According to ML-hybrid DFT (HSE06), AgNiAlF6 (P-31c, #163) has an estimated electronic band gap of 4.80 eV.
At the ML-G0W0 with spin-orbit coupling level, BH3CN (P-4m2, #115) shows an estimated electronic band gap of 7.54 eV.
According to ML-hybrid DFT (HSE06), C16H20N8O8Zn (P-1) has an estimated electronic band gap of 3.99 eV.
According to ML-HSE06+D3, BiCuTe2 (Pnma) has an estimated electronic band gap of 0.78 eV.